Approximate values from a learned model for materials that may not exist (not simulated directly).

With an ML model of the study of a defect (r2SCAN, against HSE06's band edges), we obtain for a sodium interstitial defect (Na(i)) in SnLa3O6 (R-3) (remark: further charges may be stable) a formation energy of the defect with the Fermi level at mid-gap, under growth conditions that favour it of 1.1 eV.
Calculations on the β-BeO2H2(001)/tetragonal MgSiAs2(100) heterojunction with ML-r2SCAN+rVV10 with HSE06 band edges yield an E_v(film) - E_v(substrate) of -4.5 eV.
Calculations on MoSr2O4 (P4_122) (for T = 300 K) with ML-r2SCAN+U yield a lattice thermal conductivity without isotope scattering of 3 W/m-K.
With ML-r2SCAN+rVV10, we obtain for Y2CaSe4 (P2/m) a hole effective mass m_h* of 0.7 m0.